| compound | symmetry | method | plasma frequency [eV] |
|---|---|---|---|
| MnCuBe6 | R-3m | ML-r2SCAN | 4.10 |